* RbNaZnS₂ (space group P1̄): ML-r2SCAN and r2SCAN+rVV10 electronic dielectric constant 3.75
* Ca₂MgBi₂ (space group Cmc2₁): ML-DFT-HSE06 electronic dielectric constant 10.8
* LiAcOTe (space group P1): ML-DFT-HSE06 electronic dielectric constant 5.23
* Mg₈TeSe₂O₅ (space group I4̄): ML-DFT-r2SCAN r2SCAN high-frequency relative permittivity 3.96
* MnC₂SiO₆ (space group R3): ML-DFT-HSE06 electronic dielectric constant 2.93
* Ca3(BH4)3(BTe3) (space group P-1): ML-DFT-r2SCAN electronic dielectric constant 4.13
* Rb3Ga2CuS5 (space group P2/c): ML-DFT-r2SCAN r2SCAN high-frequency relative permittivity 4.01
* germanium diiodide (GeI₂) (space group P6₃/m): ML-DFT-r2SCAN r2SCAN high-frequency relative permittivity 6.30
* ordered Ba₅Hf₀.₅Zr₁.₅N₆ (space group C2/c): ML-DFT-r2SCAN electronic dielectric constant 6.10
* CaMgAlPN₄ (space group P3₁): ML-DFT-r2SCAN r2SCAN high-frequency relative permittivity 4.40
* BYIrO₆ (space group P3̄1c): ML-r2SCAN and HSE06 electronic dielectric constant 6.09
* BaY₂MgO₅ (space group Immm): ML-DFT-HSE06 electronic dielectric constant 3.76